Estimates, from a fitted model

For each compound: ML-estimated bulk modulus K [gigapascals]; ML-estimated thermal conductivity [W/(m K)]; ML-estimated volume per atom [Å³ per atom]; ML-estimated formation enthalpy [eV/atom]; ML-estimated temperature of fusion [K]
Al12V 90 22.3 16.8 -0.12 1051
Zn2InPN4 180 10.1 11.6 -0.51 1734
LiNaF2 (C2/c) 54 8.0 10.4 -3.10 1090
Mn15Ge26 90 7.7 14.9 -0.09 1022
Ti5Re3O 240 11.2 14.3 -0.89 2100
BiO4Os 140 3.68 12.7 -1.21 1371
BaNa2MgV2O8 71 2.54 13.4 -2.73 1424
Li2CaF4 62 3.83 11.1 -3.65 1060
Mo5P0.48B2.52 290 23.3 12.0 -0.39 2449
PrEr2Al2Ga2Pd8 120 17.2 17.3 -0.91 1590
K2CeCl6 15 1.22 30 -2.28 739
CoGa4 90 17.5 16.1 -0.23 822
TiCs2Se3 18 0.64 36 -1.44 1116
Er2BaSc2O7 150 2.01 13.5 -3.83 2387
HoMn10Cl2 80 3.82 15.6 -0.42 1460
MgAu2 110 129 17.2 -0.43 1314